Predictions of a model fitted to DFT (not simulated directly).

Calculations on ZnS0.4375Se0.5625/GaAs0.8125Sb0.1875 on GaAs0.75Sb0.25(001) with ML-HSE06 + SOC (remark: this method failed a lab check) yield a ΔEc (second layer relative to the first layer) of -0.22 eV.
With ML-DFT-r2SCAN, we obtain for HgZnSi2As4 (space group I-4) a bulk elastic modulus of 73 GPa.